Estimates, from a fitted model

For each compound: ML-estimated electrical resistivity [microhm-centimetres]; ML-estimated enthalpy of formation [eV atom⁻¹]; ML-estimated thermal expansion coefficient α [10⁻⁶/K]
Cs0.95Ni1.86Zr0.7Se1.3 (space group I4/mmm) 130, -0.86, 21.2
LaAlSn 64, -0.68, 14.6
TbSiRu 90, -0.84, 9.6
OsO3 (space group Pm-3m) 10, -0.96, 1.1
Pd0.6Au3.4 3.9, -0.05, 13.9
Sr3C4Sn13 140, -0.10, 14.0
Mn3Ho 160, -0.14, 15.6
Al136Na24 17, -0.02, 20.3
Pd0.98Ni0.02 (space group Fm-3m) 11, -0.01, 12.3
PNiTe2 77, -0.21, 14.4
Sn3Ni2Mg3Ho2 52, -0.56, 14.6
Rb3B20 40, -0.13, 9.5